At the ML-DFT-PBEsol level, Rh₅Ta₄ [#139] shows a resistivity at 300 K of 55 μΩ cm.
According to ML-DFT-PBEsol, ScSrPO₄ [#159] has a formation energy of -2.89 eV/atom.
According to ML-DFT (r2SCAN), B and Fe on each other's sites in Fe2RhBO6 [P212121] (charge: 0) has an energy to exchange two nearby atoms of 2.30 eV.
At the ML-DFT (r2SCAN) level, SbAsTe2S [R3m] shows a bulk modulus of 25.3 GPa.
At the ML-r2SCAN+rVV10 level, amorphous AlO₀.₇₃₄N₀.₅₁ (remark: a learned potential made the glass) shows a Young's modulus of 195 GPa.
According to ML-r2SCAN+rVV10, a film of P6₃/mmc Ta₂GaC (0001) on Fm3̄m ZrO₂ (111) (remark: this method failed a lab check) has a work of separation of 2.19 J/m².
At the ML model of a dielectric-dependent hybrid+SOC level, the interface of SrHfO₃ with CaSn₀.₇₅Hf₀.₂₅O₃ on AgNbO₃(001) (remark: this method failed a lab check) shows a hole barrier from the first layer into the second of 0.27 eV.
According to ML-r2SCAN+rVV10 with HSE06 band edges, LaAlO₃ (101̄4) covered by Al₃Sc (111) has an electron barrier of 1.11 eV.
At the ML-DFT (r2SCAN) level, Zr₂Ta₂O₅ [#12] shows a shear modulus of 105 GPa.
At the ML-r2SCAN+rVV10 level, SnMoO3 [Immm] shows a formation energy of -1.75 eV/atom.
According to ML-r2SCAN+rVV10, Tl2HgS4 [I-4] has a formation energy of -0.21 eV/atom.
At the ML-r2SCAN+rVV10 level, Mo₃AsTe₃ [#1] shows an estimated band gap of 0.00 eV.